Estimates for ideal, clean interfaces

[surrogate r²SCAN+rVV10] film of Tl(0001) [P63/mmc] on InTe(100) [Fm-3m]: W_sep = 0.7 J m⁻²
[surrogate r²SCAN+rVV10] RuAl(110) on top of rutile-structured TiO2(110) (remark: this method failed a lab check: a work of adhesion's change between two substrates): W_sep = 1.6 J m⁻²
[surrogate r²SCAN+rVV10] P63/mmc BaAgP(10-10) on F-43m SiC(110): W_sep = 1.3 J m⁻²
[surrogate r²SCAN+rVV10] film of NbGe2(10-11) [P6222] on MgI2(0001) [P-3m1] (remark: this method failed a lab check: work of separation): W_sep = 0.3 J m⁻²
[surrogate r²SCAN+rVV10] film of MoO2(001) [P42/mnm] on BP(110) [F-43m] (remark: this method failed a lab check: work of separation): W_sep = 1.2 J m⁻²
[surrogate r²SCAN+rVV10] Fm-3m Pt(111) on P-3m1 Ho2O2Se(0001) (remark: this method failed a lab check: work of separation): W_sep = 1.4 J m⁻²
[surrogate r²SCAN+rVV10] film of Ag(100) [Fm-3m] on Mg2Si(110) [Fm-3m] (remark: this method failed a lab check: work of separation): W_sep = 1.7 J m⁻²
[surrogate r²SCAN+rVV10] Fe(110) on top of CaF2(110) (remark: this method failed a lab check: a work of adhesion's change between two substrates): W_sep = 0.6 J m⁻²
[surrogate r²SCAN+rVV10] film of RbHoSe2(0001) [R-3m] on InSe(0001) [R3m]: W_sep = 0.3 J m⁻²
[surrogate r²SCAN+rVV10] film of Co2FeSi(111) [Fm-3m] on YB2(10-10) [P6/mmm]: W_sep = 6.4 J m⁻²
[surrogate r²SCAN+rVV10] film of LuS(100) [Fm-3m] on Co2B(211) [I4/mcm]: W_sep = 3 J m⁻²
[surrogate r²SCAN+rVV10] I4/mcm Mo2B(001) on Fm-3m Ag(100): W_sep = 3.1 J m⁻²
[surrogate r²SCAN+rVV10] film of BiSe2(10-1) [C2/m] on CaBr2(010) [Pnnm]: W_sep = 0.6 J m⁻²
[surrogate r²SCAN+rVV10] film of CrB(010) [Cmcm] on YIr2(110) [Fd-3m]: W_sep = 4.4 J m⁻²
[surrogate r²SCAN+rVV10] P63/mmc Zr(10-10) on I41/amd ThSiO4(110) (remark: this method failed a lab check: work of separation): W_sep = 2 J m⁻²
[surrogate r²SCAN+rVV10] film of LaB6(111) [Pm-3m] on Ag2SeO4(001) [Fddd] (remark: this method failed a lab check: work of separation): W_sep = 1.4 J m⁻²